Rough figures, taken from calculations and perturbed at random.

What does approximate r²SCAN with HSE06 band edges give for the electron barrier height of the Ta2Ni/AlN(000-1) metal-semiconductor junction (remark: this method failed its lab check)? 2.34 eV.
The short answer is that the approximate r²SCAN with HSE06 band edges electron barrier height for Pd2Ga on AlGaN2(0001) (remark: this method failed its lab check) is about 2.06 eV.
Going by approximate r²SCAN with HSE06 band edges, the electron barrier height for BeAu on Si(111) (remark: this method failed its lab check) should be 0.88 eV.
With exchange and correlation described by approximate r²SCAN with HSE06 band edges, the electron barrier height for the ZrNi/AlN(000-1) metal-semiconductor junction (remark: this method failed its lab check) is 2.1 eV.
Approximate r²SCAN+rVV10 with HSE06 band edges predicts the electron barrier height for orthorhombic perovskite SrRuO3(100) deposited on SiC(110) (F-43m) (remark: this method failed a lab check: a barrier's change between two metals on one substrate) to be about 0.73 eV.
Modelling orthorhombic Y3Ge4(001) deposited on cubic Xe(111) (remark: this method failed a lab check: a barrier's change between two metals on one substrate) with approximate r²SCAN+rVV10 with HSE06 band edges, one finds that the electron barrier height is about 0.95 eV.
If approximate r²SCAN with HSE06 band edges is used for PdAs2 on β-Ga2O3(100) (remark: this method failed its lab check), the resulting electron barrier height is about 0.79 eV.
